{"compound": "FrCuMgSe2", "space_group": "Cmme", "system": "Cu migration by the vacancy mechanism, charge: 1, path: the easiest", "method": "ML-HSE06 on a learned potential's paths", "migration barrier [eV]": 0.98}
{"compound": "monoclinic MnPtO4", "space_group": "P2/c, monoclinic", "system": "Mn diffusion via vacancies, ion charge: 3, path: the easiest", "method": "ML-HSE06 on a learned potential's paths", "migration barrier [eV]": 2.81}